Regarding Ge0.5Pb0.9Se0.5O0.1, its ML-estimated band gap is 0.18 eV.

Regarding SmYAgS3, its ML-estimated Knoop hardness is 3.26 gigapascals.

Regarding Ta0.38W0.62B, its ML-estimated polycrystalline bulk modulus is 357 GPa.

Regarding MnPS1.05Se1.95, its ML-estimated highest zone-centre phonon frequency is 544 cm⁻¹.

Regarding MgCdP6S17, its ML-estimated band gap is 2.7 eV.

Regarding Ir0.73Sn0.27O2 [P42/mnm, No. 136], its ML-estimated direct gap is 1.0 eV.

Regarding Cd0.75Zn0.25SiAs2, its ML-estimated band gap is 2.1 eV.

Regarding CaCBr3, its ML-estimated thermal conductivity λ is 0.00323 W/(cm K).